# Neural-network predictions for materials that may not exist (not first-principles results)

Crystal & Symmetry & System & Theory & Remark & Valence band maximum below the vacuum level [eV] \\
\hline
orthorhombic ZnSnHgF$_{9}$ & Cmc2$_{1}$ & (110)-oriented surface, from the bulk band edges & ML-r²SCAN & - & 9.49 \\
Ag2MgSiSe4 & I-42m & (001) surface, from the bulk band edges & ML-HSE & - & 5.49 \\
AgGa2PSe2 & I-4m2 & (100) surface, from the bulk band edges & ML-r²SCAN+rVV10 & - & 5.24 \\
tetragonal InPO$_{4}$ & I$\bar{4}$ & (100)-oriented surface, from the bulk band edges & ML-r²SCAN & - & 9.37 \\
monoclinic La$_{2}$SiO$_{5}$ & - & (10$\bar{2}$)-oriented surface, from the bulk band edges & ML-HSE & - & 6.93 \\
orthorhombic Ho(TeO$_{3}$)Br & Pnma & (101)-oriented surface, from the bulk band edges & ML-r²SCAN & 4f levels left out & 7.50 \\
monoclinic AgIn$_{2}$AsS$_{2}$ & C2/c & (111)-oriented surface, from the bulk band edges & ML-r²SCAN & - & 5.30 \\
rhombohedral BiCuO$_{2}$ & R$\bar{3}$m & (0001)-oriented surface, from the bulk band edges & ML-HSE & - & 4.69 \\
rhombohedral Ag$_{3}$BO$_{3}$ & R$\bar{3}$c & (0001)-oriented surface, from the bulk band edges & ML-r²SCAN & - & 5.57 \\
cubic Mg$_{2}$TiTe$_{4}$ & Fd$\bar{3}$m & (110)-oriented surface, from the bulk band edges & ML-HSE & - & 5.82 \\
rhombohedral ZnPtF$_{6}$ & R$\bar{3}$ & (01$\bar{1}$2)-oriented surface, from the bulk band edges & ML-r²SCAN+U & - & 9.29 \\
triclinic SeS & P1 & (101)-oriented surface, from the bulk band edges & ML-r²SCAN+rVV10 & - & 5.40 \\